ML estimates for known or invented materials (not simulated directly).

Compound, Space group, System, Functional, Remark, Result
La4AsN2Te2, C2/m, -, ML-r2SCAN+rVV10, -, estimated band gap 0.00 eV
"Te-S-Si-Sb glass (18 at.% S, 11 at.% Si and 10 at.% Sb, balance Te)", -, -, ML-r2SCAN+rVV10, a learned potential made the glass, formation energy -0.09 eV/atom
FeAlGe, I4mm, (112) surface, ML-r²SCAN, -, work function 4.41 eV
Zr5Sc8Ni2B4Os8W2, P4/mmm, -, ML-r²SCAN, -, plasma frequency 2.86 eV
"In0.1875Al0.125Ga0.6875As0.6875P0.3125/Ga0.875In0.125P interface, strained to InAs0.0625P0.9375 (001)", -, -, ML-HSE06+SOC, this method failed a lab check, electron barrier from the first layer into the second 0.07 eV
MgZnSi3O8, P-1, -, ML-HSE06, -, electronic permittivity 2.46
KTe15W12, P-1, -, ML-r²SCAN, -, mean linear thermal expansion at 300 K 12.0 ppm/K
GaRuPaO6, P1, "(1-12) slab, from the bulk band edges", ML-HSE06, -, ionization potential 6.57 eV